Estimates from a network trained on simulations for known or invented materials.

When PaSc (space group P-6m2) is calculated with ML-r2SCAN+rVV10, quasi-harmonic to first order, the direction-averaged linear expansion coefficient α<sub>L</sub>(300 K) computed with the r2SCAN functional is 9 10⁻⁶/K. When In<sub>11</sub>S<sub>16</sub> (space group P-4m2) is calculated with ML-r2SCAN, quasi-harmonic to first order, the direction-averaged linear expansion coefficient α<sub>L</sub>(300 K) computed with the r2SCAN functional is 11 10⁻⁶/K. When Y3GaO6 (space group R-3) is calculated with ML-r2SCAN, quasi-harmonic to first order, the direction-averaged linear expansion coefficient α<sub>L</sub>(300 K) computed with the r2SCAN functional is 7 10⁻⁶/K. We ran ML-r2SCAN meta-GGA on GaAl<sub>3</sub>P<sub>4</sub> (space group P-43m) and found that its mean linear CTE at 300 K is 4 10⁻⁶/K. We ran ML-r2SCAN, quasi-harmonic to first order on Sc<sub>3</sub>Si<sub>4</sub>Ni<sub>2</sub> (space group I4/m) and found that its direction-averaged linear expansion coefficient α<sub>L</sub>(300 K) computed with the r2SCAN functional is 10 10⁻⁶/K. We ran ML-r2SCAN, quasi-harmonic to first order on LaGaTeO6 (space group Cc) and found that its direction-averaged linear expansion coefficient α<sub>L</sub>(300 K) computed with the r2SCAN functional is 5 10⁻⁶/K. We ran ML-r2SCAN, quasi-harmonic to first order on CuNi15O16 (space group Cmmm) and found that its direction-averaged linear expansion coefficient α<sub>L</sub>(300 K) computed with the r2SCAN functional is 9 10⁻⁶/K. We ran ML-r2SCAN meta-GGA on TeTiO<sub>3</sub> (space group P4mm) and found that its mean linear CTE at 300 K is 8 10⁻⁶/K. When Y<sub>6</sub>Al<sub>6</sub>Zn<sub>4</sub>Ga<sub>3</sub>Cu<sub>11</sub> (space group Cm) is calculated with ML-r2SCAN, quasi-harmonic to first order, the direction-averaged linear expansion coefficient α<sub>L</sub>(300 K) computed with the r2SCAN functional is 14 10⁻⁶/K. We ran ML-r2SCAN, quasi-harmonic to first order on YTe (space group P6<sub>3</sub>/mmc) and found that its direction-averaged linear expansion coefficient α<sub>L</sub>(300 K) computed with the r2SCAN functional is 12 10⁻⁶/K. We ran ML-r2SCAN meta-GGA on Gd2Ge4W3O20 (space group C2/c) and found that its mean linear CTE at 300 K is 4 10⁻⁶/K. We ran ML-r2SCAN, quasi-harmonic to first order on TaGaO4 (space group I41/amd) and found that its direction-averaged linear expansion coefficient α<sub>L</sub>(300 K) computed with the r2SCAN functional is 3 10⁻⁶/K. We ran ML-r2SCAN, quasi-harmonic to first order on Sn<sub>3</sub>N<sub>4</sub> (space group P6<sub>3</sub>/m) and found that its direction-averaged linear expansion coefficient α<sub>L</sub>(300 K) computed with the r2SCAN functional is 2 10⁻⁶/K. When Hf<sub>6</sub>Ta<sub>3</sub>Si<sub>4</sub>C (space group P4/mbm) is calculated with ML-r2SCAN, quasi-harmonic to first order, the direction-averaged linear expansion coefficient α<sub>L</sub>(300 K) computed with the r2SCAN functional is 7 10⁻⁶/K. We ran ML-r2SCAN+rVV10, quasi-harmonic to first order on Nb<sub>6</sub>Te<sub>2</sub>PC<sub>3</sub>Se<sub>3</sub> (space group P321) and found that its direction-averaged linear expansion coefficient α<sub>L</sub>(300 K) computed with the r2SCAN functional is 9 10⁻⁶/K. We ran ML-r2SCAN meta-GGA on SrHf4S8 (space group R-3m) and found that its mean linear CTE at 300 K is 12 10⁻⁶/K. We ran ML-r2SCAN meta-GGA on HgAs<sub>2</sub> (space group P4<sub>1</sub>2<sub>1</sub>2) and found that its mean linear CTE at 300 K is 9 10⁻⁶/K. When Pd4InAs3 (space group Imm2) is calculated with ML-r2SCAN, quasi-harmonic to first order, the direction-averaged linear expansion coefficient α<sub>L</sub>(300 K) computed with the r2SCAN functional is 13 10⁻⁶/K. When B<sub>2</sub>SO<sub>6</sub> (space group P2<sub>1</sub>/c) is calculated with ML-r2SCAN, quasi-harmonic to first order, the direction-averaged linear expansion coefficient α<sub>L</sub>(300 K) computed with the r2SCAN functional is 15 10⁻⁶/K. We ran ML-r2SCAN meta-GGA on Si<sub>3</sub>S (space group P4<sub>2</sub>/nbc) and found that its mean linear CTE at 300 K is 6 10⁻⁶/K. We ran ML-r2SCAN, quasi-harmonic to first order on Hf6AuGa (space group Pm-3) and found that its direction-averaged linear expansion coefficient α<sub>L</sub>(300 K) computed with the r2SCAN functional is 8 10⁻⁶/K. We ran ML-r2SCAN, quasi-harmonic to first order on HoAgO<sub>2</sub> (space group Pmc2<sub>1</sub>) and found that its direction-averaged linear expansion coefficient α<sub>L</sub>(300 K) computed with the r2SCAN functional is 5 10⁻⁶/K. When Sc3Nb2Ga3 (space group P63/mcm) is calculated with ML-r2SCAN, quasi-harmonic to first order, the direction-averaged linear expansion coefficient α<sub>L</sub>(300 K) computed with the r2SCAN functional is 9 10⁻⁶/K. We ran ML-r2SCAN meta-GGA on CdMoN<sub>2</sub> (space group P6<sub>3</sub>/mmc) and found that its mean linear CTE at 300 K is 8 10⁻⁶/K. When CsBeIO<sub>4</sub> (space group R-3) is calculated with ML-r2SCAN meta-GGA, the mean linear CTE at 300 K is 19 10⁻⁶/K. When BiAlO3 (space group P21/c) is calculated with ML-r2SCAN, quasi-harmonic to first order, the direction-averaged linear expansion coefficient α<sub>L</sub>(300 K) computed with the r2SCAN functional is 6 10⁻⁶/K. When CdSrTa<sub>2</sub>O<sub>7</sub> (space group Immm) is calculated with ML-r2SCAN meta-GGA, the mean linear CTE at 300 K is 8 10⁻⁶/K. When V5MoGeSi (space group Pmm2) is calculated with ML-r2SCAN, quasi-harmonic to first order, the direction-averaged linear expansion coefficient α<sub>L</sub>(300 K) computed with the r2SCAN functional is 7 10⁻⁶/K. When Bi<sub>6</sub>MoO<sub>12</sub> (space group R-3) is calculated with ML-r2SCAN meta-GGA, the mean linear CTE at 300 K is 11 10⁻⁶/K. When Mn<sub>16</sub>Fe<sub>8</sub>Ru<sub>7</sub>WN<sub>32</sub> (space group P1) is calculated with ML-r2SCAN, quasi-harmonic to first order, the direction-averaged linear expansion coefficient α<sub>L</sub>(300 K) computed with the r2SCAN functional is 6 10⁻⁶/K. When Sc<sub>3</sub>BiAsIr<sub>3</sub> (space group P4/mmm) is calculated with ML-r2SCAN, quasi-harmonic to first order, the direction-averaged linear expansion coefficient α<sub>L</sub>(300 K) computed with the r2SCAN functional is 10 10⁻⁶/K. When LiYbSb (space group Pnma) is calculated with ML-r2SCAN meta-GGA, the mean linear CTE at 300 K is 18 10⁻⁶/K.